Estimates for ideal, clean interfaces

When the hexagonal La(0001)/tetragonal HgCdTe2(112) [zincblende (110)] interface is calculated with ML-r2SCAN+rVV10 (remark: this method failed a lab check: work of separation), the work of separation is 1.92 J/m2.
When the β-Mo2N(101)/tetragonal KAlF4(102) interface is calculated with ML-r2SCAN+rVV10 (remark: this method failed a lab check: work of separation), the work of separation is 0.57 J/m2.
We ran ML-r2SCAN+rVV10 on the fcc Ag(110)/antifluorite K2S(110) interface (remark: this method failed a lab check: work of separation) and found that its work of separation is 0.74 J/m2.
When the CsCl-type SmRh(100)/cubic BaF2(110) interface is calculated with ML-r2SCAN+rVV10 (remark: this method failed a lab check: work of separation), the work of separation is 0.92 J/m2.
When the hexagonal Tc(10-11)/orthorhombic BaBr2(101) interface is calculated with ML-r2SCAN+rVV10 (remark: this method failed a lab check: work of separation), the work of separation is 0.86 J/m2.
When Fm-3m Ir(110) on P63/mmc Ru(0001) is calculated with ML-r2SCAN+rVV10, the work of separation is 5.23 J/m2.
When P63mc Ru7B3(10-10) on Fm-3m Ag(100) is calculated with ML-r2SCAN+rVV10, the work of separation is 2.85 J/m2.
We ran ML-r2SCAN+rVV10 on P63/mmc Re(10-10) on Fm-3m Rb2Se(110) (remark: this method failed a lab check: work of separation) and found that its work of separation is 1.06 J/m2.
We ran ML-r2SCAN+rVV10 on the bcc W(100)/rhombohedral Ni3Se2(10-11) interface and found that its work of separation is 3.24 J/m2.
We ran ML-r2SCAN+rVV10 on Pnnm CuSe2(010) on I-42m Cu2ZnSiTe4(110) (remark: this method failed a lab check: work of separation) and found that its work of separation is 0.38 J/m2.
We ran ML-r2SCAN+rVV10 on the tetragonal NdOBr(001)/fluorite ThO2(110) interface and found that its work of separation is 0.38 J/m2.
We ran ML-r2SCAN+rVV10 on the tetragonal BiOF(001)/rhombohedral KPrO2(10-14) interface and found that its work of separation is 0.9 J/m2.